Estimated by a model fitted to DFT

crystal & space group & system & method & remark & result \\
\hline
monoclinic ZrO2 & P21/c & O atom at an interstitial site beside Se replacing an O atom & estimated HSE06 & shallow levels aren't counted & +6/+4 thermodynamic level (from VBM) 0.33 eV \\
β-Ga2O3 & - & La_Ga substitution beside Ag substituting for Ga & ML-HSE06 & shallow levels aren't counted & 0/-1 charge-state transition energy above the VBM 1.6 eV \\
rutile TiO2 & P42/mnm & Al_Ti-C_O complex & ML-estimated HSE06 & shallow levels aren't counted & thermodynamic charge transition level (+5/+3) from the valence band 2.13 eV \\
2H-WSe2 & P63/mmc & complex of substitutional P on the Se site and Hf at a site normally held by W at nearest-neighbour separation & ML-estimated HSE06 & shallow levels aren't counted & (-1/-2) level measured from the valence band maximum 0.69 eV \\
3C-SiC & - & Be at an interstitial site immediately neighbouring Ge on the Si sublattice & ML-estimated HSE06 & shallow levels aren't counted & ε(+2/0) − E_V 2.14 eV \\
diamond cubic Si & Fd-3m & complex of substitutional P on the Si sublattice and interstitial Si & ML-predicted HSE06 & shallow levels aren't counted & position of the 0/-1 level above the VBM 0.83 eV \\
monoclinic HfO2 & - & complex of W on the Hf site and a Li interstitial & ML-predicted HSE06 & shallow levels aren't counted & (0/-2) level measured from the valence band maximum 5.14 eV \\
wurtzite ZnO & P63mc & one Zn atom in an interstitial position and the Ge_Zn substitutional defect on neighbouring sites & ML-estimated HSE06 & shallow levels aren't counted & E(+4/+2) − E_VBM 1.16 eV \\
HfSiO4 & I41/amd & complex of titanium replacing a hafnium atom and zinc substituting for silicon & surrogate HSE06 & shallow levels aren't counted & transition level for 0/-1 relative to the VBM 1.31 eV \\
wurtzite GaN & - & carbon in place of one gallium atom next to niobium in place of one gallium atom & surrogate HSE06 & shallow levels aren't counted & transition level for +1/0 relative to the VBM 3 eV \\
rutile SnO2 & P42/mnm & tin vacancy beside silicon at an oxygen site & ML-predicted HSE06 & shallow levels aren't counted & thermodynamic +2/0 level above the valence band 2.34 eV \\
α-Al2O3 & R-3c & one B atom in place of a host Al atom in the first coordination shell of an extra N atom between lattice sites & ML-HSE06 & shallow levels aren't counted & ε(-1/-2) − E_V 7.41 eV \\
w-AlN & - & Ga on Al's site next to Mn on Al's site & ML-predicted HSE06 & shallow levels aren't counted & ε(0/-1) above the valence band maximum 2.35 eV \\
zinc-blende BN & - & interstitial H as a nearest neighbour of one Mo atom in place of a host B atom & ML-predicted HSE06 & shallow levels aren't counted & ε(+2/+1) above the valence band maximum 2.32 eV \\
β-Si3N4 & P63/m & Li_Si-V_N complex & surrogate HSE06 & shallow levels aren't counted & thermodynamic charge transition level (-2/-4) from the valence band 5.23 eV \\
alpha-quartz SiO2 & P3221 & extra, interstitial F atom beside Fe replacing a Si atom & ML-predicted HSE06 & shallow levels aren't counted & ε(0/-1) referenced to the valence band edge 2.43 eV \\
cubic GaAs & - & extra Mn atom between lattice sites immediately neighbouring substitutional Se on the As site & ML-predicted HSE06 & shallow levels aren't counted & position of the +1/0 level above the VBM 1.25 eV \\